Crystal; Method; Remark; ΔEf [eV per atom]
non-crystalline Ir₈₂N₁₈; ML-r²SCAN; a learned potential made the glass; 0.24
non-crystalline As₁₇Ga₂₅Ge₁₁Se₄₇; ML-r2SCAN+rVV10; a learned potential made the glass; -0.36